Estimated by a model fitted to DFT

Formula & Space group & System & Theory & Result \\
\hline
alpha-quartz SiO2 & P3_221, trigonal & Cr_{i}–Cu_{i} center & ML-predicted HSE06 & binding energy (positive if they attract) (between neutral defects) 1.91 eV \\
Ge & - & Bi_{Ge}–Te_{Ge} center & ML-HSE06 & binding energy (positive if they attract) (Bi_Ge(+1) + Te_Ge(+2) + 2 e⁻ → Bi_Ge–Te_Ge(+1)) 0.33 eV \\
GaN & - & Si_{Ga}–Vac_{N} center & ML-estimated HSE06 & binding energy (positive if they attract) (Si_Ga(+1) + v_N(0) → Si_Ga–v_N(+1)) -0.27 eV \\
m-HfO2 & - & As_{O}–Mg_{Hf} center & ML-estimated HSE06 & binding energy (positive if they attract) (As_O(+1) + Mg_Hf(-2) → As_O–Mg_Hf(-1)) 1.43 eV \\
θ-Al2O3 & C2/m & La on Al's site next to Si on Al's site & ML-estimated HSE06 & binding energy (positive if they attract) (Fermi level at mid-gap) 0.22 eV \\
ordered Hf0.5Zr0.5O2 & Pc, monoclinic & Be_{Hf}–Ta_{Zr} center, ordered alloy phase & surrogate HSE06 & binding energy (positive if they attract) (Be_Hf(-2) + Ta_Zr(0) → Be_Hf–Ta_Zr(-2)) 0.21 eV \\
2H-WS2 & - & In_{W}–Mo_{W} center & ML-predicted HSE06 & binding energy (positive if they attract) (In_W(-1) + Mo_W(0) → In_W–Mo_W(-1)) -0.15 eV \\
zinc-blende InP & F-43m & Li on In's site next to interstitial O & ML-HSE06 & binding energy (positive if they attract) (Fermi level at mid-gap) 0.39 eV \\